Learned estimates of DFT results for real and hypothetical materials (not calculations)

ML-PBEsol run on trigonal Y3AgN [P312, no. 149] finished: modulus of elasticity in shear = 34.1 GPa
ML-r2SCAN run on orthorhombic Mn2FeRuSb2H2 [Pmmm, no. 47] finished: modulus of elasticity in shear = 44.8 GPa
ML-r2SCAN run on Pd3Ag [Pm-3m] finished: modulus of elasticity in shear = 46.4 GPa
ML-r2SCAN run on tetragonal Ca2NbO3N [P-42_1m, no. 113] finished: modulus of elasticity in shear = 65 GPa
ML-r²SCAN+rVV10 run on C6H12O [Pc] finished: modulus of elasticity in shear = 5.6 GPa
ML-r2SCAN run on ScTi10GePd12 [C2/m] finished: modulus of elasticity in shear = 46.2 GPa
ML-r²SCAN+rVV10 run on monoclinic Ti2CuGe [P2/m, no. 10] finished: modulus of elasticity in shear = 71 GPa
ML-r2SCAN run on monoclinic Ca5Mn4O9 [Cm, no. 8] finished: modulus of elasticity in shear = 70 GPa
ML-r2SCAN run on Y5NaBi3 [P63/mcm] finished: modulus of elasticity in shear = 33.2 GPa
ML-r2SCAN run on tetragonal Y2ScAl3 [P4/mmm, no. 123] finished: modulus of elasticity in shear = 40.0 GPa
ML-r2SCAN run on rhombohedral Mg3RuSe8 [R-3, no. 148] finished: modulus of elasticity in shear = 41.4 GPa
ML-r2SCAN run on monoclinic Ca3Pd4Ge4 [C2, no. 5] finished: modulus of elasticity in shear = 29.5 GPa
ML-r2SCAN run on Sr4U2MnTl6S13 [P-1] finished: modulus of elasticity in shear = 19.4 GPa
ML-r²SCAN+U run on CoAlO3 [R32] finished: modulus of elasticity in shear = 170 GPa
ML-r2SCAN run on trigonal Sc7B8O3 [P-3m1, no. 164] finished: modulus of elasticity in shear = 169 GPa
ML-r2SCAN run on tetragonal Mn2PtAl [I-4m2, no. 119] finished: modulus of elasticity in shear = 68 GPa